{"formula": "amorphous Se-Te-Ge-Sb (36 at.% Te, 16 at.% Ge and 6 at.% Sb, balance Se)", "xc": "ML-r2SCAN+D3", "remark": "a learned potential made the glass", "formation energy per atom [eV per atom]": -0.05}
{"formula": "amorphous aluminum strontium silicon oxide (Al0.53Sr0.37Si0.1O1.365)", "xc": "ML-DFT-r2SCAN", "remark": "a learned potential made the glass", "formation energy per atom [eV per atom]": -3.19}